Approximate values: calculated results with some random noise added.

System: ZnS(110) [F-43m] on a NbRuSb(110) [F-43m] substrate; functional: approximate r2SCAN+rVV10 with HSE06 band edges; valence offset (film less substrate): about -2.14 eV.
The valence offset (film less substrate) for SnS(100) [Pnma] on an InSb(111)A [F-43m] substrate, according to approximate r2SCAN+rVV10 with HSE06 band edges, is -0.38 eV.
When P21/c Pb2O3(100) on F-43m GaAs(110) is treated with approximate r2SCAN+rVV10 with HSE06 band edges, the valence offset (film less substrate) is -0.49 eV.
For the valence offset (film less substrate) for SrIn2P2(0001) [P6_3/mmc] on a HfZrO4(001) [P2_1] [ferroelectric hafnia (100)] substrate, the approximate r2SCAN+rVV10 with HSE06 band edges value is 4.18 eV.
The approximate r2SCAN+rVV10 with HSE06 band edges result for the valence offset (film less substrate) of P-3m1 CaMg2Bi2(0001) on Pn-3m SiC2N4(111) is about 3.51 eV.
The table lists the approximate r2SCAN+rVV10 with HSE06 band edges valence offset (film less substrate) for LaAlO3(100) [Pm-3m] on a C(100) [Fd-3m] substrate as -1.8 eV.
